Learned estimates of DFT results for real and hypothetical materials.

## amorphous Ba46Si35Bi19 oxide
ML-r2SCAN+rVV10 results
remark: a learned potential made the glass
density: 5.2 g/cm³

## amorphous Si79Te12Fe9 oxide
ML-r2SCAN with HSE06's shift results
remark: a learned potential made the glass; this method failed a lab check
estimated Tauc optical gap: 4.7 eV

## a-Si$_{0.84}$B$_{0.11}$La$_{0.05}$O$_{0.475}$N$_{0.964}$
ML-r2SCAN with HSE06's shift results
remark: a learned potential made the glass; this method failed a lab check
estimated Tauc optical gap: 4.7 eV

## cubic BAs(111)A with an orthorhombic AuSn$_4$(010) overlayer, lattice match 3
ML-r2SCAN+rVV10 results
remark: this method failed a lab check
W$_{sep}$: 1.6 J m⁻²

## InLaO$_7$Sn$_2$ in P2$_1$/c
ML-r2SCAN+U and HSE06 results
ε$_∞$: 4.0

## Fe$_3$MnS$_4$ in P$\bar{4}$3m, vacancy-mediated Fe self-diffusion, ion charge: 2, path: the easiest
ML-HSE06 on a learned potential's paths results
diffusion barrier: 1.0 eV

## WIr$_3$/ZnSe(110) interface
ML-r2SCAN with HSE06 band edges results
remark: this method failed a lab check
Φ$_{Bn}$: 0.8 eV

## CoO$_{12}$RaSb$_2$Si$_2$Zn in C2/c, Zn on the Ra site ($\mathrm{Zn_{Ra}}$)
ML-r2SCAN with HSE06 band edges results
remark: further charges may be stable
(0/-) defect level above the top of the valence band: 3.4 eV

## CaSnO$_3$/Ba$_{0.5}$Pb$_{0.5}$Hf$_{0.25}$Ti$_{0.75}$O$_3$ heterojunction, coherently strained to (001)-oriented LSAT
an ML model of a dielectric-dependent hybrid + spin-orbit coupling results
remark: this method failed a lab check
CBM of Ba$_{0.5}$Pb$_{0.5}$Hf$_{0.25}$Ti$_{0.75}$O$_3$ relative to CaSnO$_3$: -1.1 eV

## Ga$_2$Na$_2$S$_3$ in C2/m
ML-HSEsol results
ε$_∞$: 4.8

## Zr (10$\bar{1}$3) surface in P6$_3$/mmc
ML-r²SCAN results
workfunction: 3.5 eV

## TiGeO4 in I41/a
ML-r2SCANh results
static k value: 27